CaF6Ni2 [P-31m, no. 162]
functional: ML-r²SCAN+U
distance to the next conduction band of its spin: 0.01 eV